a-Al-Si-O-N (cation ratio Al:Si = 95:5, N/(N+O) = 0.5)
functional: ML-r2SCAN+rVV10
remark: a learned potential made the glass
elastic modulus: 202 GPa

Re solute in Pd at 650 K
functional: ML-DFT (r2SCAN)
Gibbs energy of GB segregation: -0.17 eV

BeMg3S4 (space group P-43m, no. 215)
functional: ML-r2SCAN+rVV10
estimated bandgap: 4.00 eV

amorphous B0.8La0.2O1.5 deposited on 4H-SiC
functional: ML-r2SCAN with hybrid band edges
remark: a learned potential made the glass; this method failed a lab check
CBO (B0.8La0.2O1.5 − 4H-SiC): 2.61 eV

Hf (10-10) [P6_3/mmc] on a NdPdBi (110) [F-43m] substrate
functional: ML-r2SCAN+rVV10
remark: this method failed a lab check
work of separation: 2.55 J m⁻²

Sc6TiW5 (space group Immm, no. 71)
functional: ML-DFT (r2SCAN)
formation energy: 0.18 eV atom⁻¹

a-In–Ge–Se (18 at.% In, 40 at.% Ge and 42 at.% Se)
functional: ML-DFT (r2SCAN)
remark: a learned potential made the glass
εs: 25.6

In0.5Ga0.5P/InP on GaAs(110)
functional: ML-HSE06 with spin–orbit coupling
remark: this method failed a lab check
CBO (InP − In0.5Ga0.5P): -0.29 eV

BiRu2O5 (space group Pnma)
functional: ML-r2SCAN+rVV10
G: 67 GPa

GdP5 (space group P2_1/m, no. 11)
functional: ML-r2SCAN+rVV10
lattice contribution to the thermal conductivity at 300 K (directional average, single isotope per element, r2SCAN + BTE): 7.5 W m-1 K-1

BaCaPt6 (space group P4/mmm, no. 123)
functional: ML-hybrid DFT (HSE06)
estimated bandgap: 0.00 eV

Cu (100)/monolayer HfSe2 contact
functional: ML-r2SCAN+rVV10
unrelaxed interfacial cleavage energy: 0.94 J m⁻²